Estimates for ideal, clean interfaces

## Fd-3m Ge(111) on I4/mmm Sr4P2O(110)
surrogate r2SCAN+rVV10 results
separation work: 1.11 J m⁻²

## Pm-3n Mo3Si(110) on P4/nmm BaHI(001)
surrogate r2SCAN+rVV10 results
remark: this method failed a lab check: work of separation
separation work: 0.76 J m⁻²

## Ni(111) on Na2O(110) (antifluorite structure)
surrogate r2SCAN+rVV10 results
remark: this method failed a lab check: a work of adhesion's change between two substrates
ideal work of separation (W_sep): 1.3 J m⁻²

## Fm-3m Au(100) on R-3m NaHF2(01-12)
surrogate r2SCAN+rVV10 results
remark: this method failed a lab check: work of separation
separation work: 0.33 J m⁻²

## LaBi(100)/TaRu(111) interface
surrogate r2SCAN+rVV10 results
separation work: 2.33 J m⁻²

## Fm-3m Ir2P(111) on Pm-3m PdCu3(111)
surrogate r2SCAN+rVV10 results
separation work: 3.15 J m⁻²

## Ni3Sn4(001)/SrMg2As2(0001) interface
surrogate r2SCAN+rVV10 results
remark: this method failed a lab check: work of separation
separation work: 1.08 J m⁻²

## Nb5Te4(100)/α-W(110) interface
surrogate r2SCAN+rVV10 results
separation work: 1.58 J m⁻²

## YGe(111)/CdGeAs2(100) interface
surrogate r2SCAN+rVV10 results
remark: this method failed a lab check: work of separation
separation work: 1.35 J m⁻²

## Pm-3m NiAl(110) on I4/mmm In(101)
surrogate r2SCAN+rVV10 results
separation work: 1.79 J m⁻²

## YbHg(110)/WSi2(101) interface
surrogate r2SCAN+rVV10 results
separation work: 2.42 J m⁻²

## HoN(100)/hexagonal CdSe(11-20) interface
surrogate r2SCAN+rVV10 results
separation work: 0.55 J m⁻²

## Zr2Se(100)/Ti9Se2(100) interface
surrogate r2SCAN+rVV10 results
separation work: 3.19 J m⁻²

## Al(111)/B13C2(0001) interface
surrogate r2SCAN+rVV10 results
separation work: 2.91 J m⁻²

## CaTiO3(010)/WS2(0001) interface
surrogate r2SCAN+rVV10 results
separation work: 0.47 J m⁻²

## P4/mmm SrNb4O6(001) on C2/m CuAl(11-2)
surrogate r2SCAN+rVV10 results
separation work: 1.32 J m⁻²

## P212121 BaSiO3(001) on C2/c SrGa4O7(100)
surrogate r2SCAN+rVV10 results
separation work: 1.69 J m⁻²

## Ag3Sn(100)/SrHg(110) interface
surrogate r2SCAN+rVV10 results
separation work: 1.52 J m⁻²

## Zr5Si3(0001)/YB4(100) interface
surrogate r2SCAN+rVV10 results
separation work: 3.89 J m⁻²

## HfB2(11-20)/TiGa3(001) interface
surrogate r2SCAN+rVV10 results
separation work: 3.91 J m⁻²

## TiAl(001)/cubic GeTe(100) interface
surrogate r2SCAN+rVV10 results
remark: this method failed a lab check: work of separation
separation work: 2.88 J m⁻²

## Pm-3m CsPbBr3(100) on F-43m InAs(100)
surrogate r2SCAN+rVV10 results
separation work: 0.69 J m⁻²

## Ni(111) bonded to bismite-type Bi2O3(010)
surrogate r2SCAN+rVV10 results
remark: this method failed a lab check: a work of adhesion's change between two substrates
ideal work of separation (W_sep): 1.26 J m⁻²

## Ni2In3(01-11)/Sb(0001) interface
surrogate r2SCAN+rVV10 results
separation work: 0.87 J m⁻²

## ScRh3(110)/tetragonal YSi2(001) interface
surrogate r2SCAN+rVV10 results
separation work: 5.2 J m⁻²

## TiH2(101)/Ca3Ti2O7(100) interface
surrogate r2SCAN+rVV10 results
remark: this method failed a lab check: work of separation
separation work: 1.15 J m⁻²

## Ru(10-11)/Th3Sb4(110) interface
surrogate r2SCAN+rVV10 results
remark: this method failed a lab check: work of separation
separation work: 3 J m⁻²

## PtSn2(110)/BaAu2P4(001) interface
surrogate r2SCAN+rVV10 results
remark: this method failed a lab check: work of separation
separation work: 1.22 J m⁻²

## Be(0001) on TiO2(100) (rutile structure)
surrogate r2SCAN+rVV10 results
remark: this method failed a lab check: a work of adhesion's change between two substrates
ideal work of separation (W_sep): 1.37 J m⁻²

## Fm-3m Pb(111) on I4/mcm TiSb2(101)
surrogate r2SCAN+rVV10 results
separation work: 1.04 J m⁻²

## Pm-3m YAg(110) on P-3m1 SrMg2N2(0001)
surrogate r2SCAN+rVV10 results
remark: this method failed a lab check: work of separation
separation work: 1.48 J m⁻²

## Ac(110)/cubic C(110) interface
surrogate r2SCAN+rVV10 results
remark: this method failed a lab check: work of separation
separation work: 2.59 J m⁻²